| Formula | Symmetry | System | Functional | Remark | Result |
|---|---|---|---|---|---|
| HfAgNaS₃ | Pnma | - | ML-DFT (r2SCAN) | - | predicted energy band gap 1.35 eV |
| C2/m Ga₂O₃(100) covered by Fd3̄m CoAl₂O₄(100) | - | - | ML-r²SCAN+rVV10 with HSE06 band edges | - | hole barrier from CoAl₂O₄ into Ga₂O₃ 0.42 eV |
| C₁₂H₁₀PtP₆S₂ | C2/c | - | ML-r²SCAN+rVV10 | - | predicted energy band gap 1.95 eV |
| P21/m ZrS3(001) on P-6m2 InSe(0001) | - | - | ML-r²SCAN+rVV10 with HSE06 band edges | - | hole barrier from ZrS₃ into InSe -1.04 eV |
| PbMo₂N | P6₃/mmc | - | ML-DFT (PBEsol) | - | predicted energy band gap 0.00 eV |
| Ta₂BaF₁₁ | Ibam | - | ML-DFT (r2SCAN) | - | heat of formation -3.63 eV/atom |
| SrTa4O6 | P4/mmm | (212) surface | ML-DFT (r2SCAN) | - | surface energy γ 1.61 J/m2 |
| glassy Co₆₀Fe₉Ta₉B₂₂ (at.%) | - | - | ML-DFT (r2SCAN) | a learned potential made the glass | E_form -0.03 eV/atom |